Rough figures, taken from calculations and perturbed at random

- diamond cubic silicon (space group Fd-3m, No. 227), Pt–Na defect pair (Pt_Si–Naᵢ): approximate HSE pairing energy (positive if bound) for Pt_Si[−] + Naᵢ[+] → (Pt_Si–Naᵢ)[0] 0.4 eV
- hexagonal gallium nitride, Zn–vacancy defect pair (ZnGa–VGa): approximate HSE (remark: Zn_Ga–v_Ga(-4) may not be converged; Zn_Ga–v_Ga can rearrange into a lower defect) pairing energy (positive if bound) for Zn_Ga[−] + Va_Ga[3−] → (Zn_Ga–Va_Ga)[4−] -1.37 eV
- monoclinic HZO (space group Pc, No. 7), C–Sc defect pair (CO–ScHf), long-range-ordered alloy: approximate HSE pairing energy (positive if bound) for C_O[3+] + Sc_Hf[−] → (C_O–Sc_Hf)[2+] 0.82 eV
- ferroelectric orthorhombic hafnium oxide, Sc–Ti defect pair (ScHf–TiHf): approximate HSE (remark: the host may rearrange around Sc_Hf–Ti_Hf(+2); the host may rearrange around Sc_Hf(+1)) pairing energy (positive if bound) for Sc_Hf[+] + Ti_Hf[+] → (Sc_Hf–Ti_Hf)[2+] 0.27 eV
- diamond-cubic germanium, Sn–vacancy defect pair (SnGe–VGe): approximate HSE pairing energy (positive if bound) for Sn_Ge[0] + Va_Ge[2−] → (Sn_Ge–Va_Ge)[2−] 0.82 eV